Estimates for ideal, clean interfaces

With ML-predicted r2SCAN+rVV10, we obtain for a film of Cu(100) (Fm-3m) on PtSn(10-10) (P63/mmc) a work of separation of 2.1 J/m².

With ML-predicted r2SCAN+rVV10, we obtain for a film of W(100) (Pm-3n) on Ca3SnO(110) (Pm-3m) (remark: this method failed a lab check: work of separation) a work of separation of 1.8 J/m².

With ML-predicted r2SCAN+rVV10, we obtain for a film of InSb(100) (F-43m) on TiO2(100) (P42/mnm) a work of separation of 0.5 J/m².

With ML-predicted r2SCAN+rVV10, we obtain for a film of LaRh2(110) (Fd-3m) on YbSi2(10-11) (P6/mmm) a work of separation of 3.1 J/m².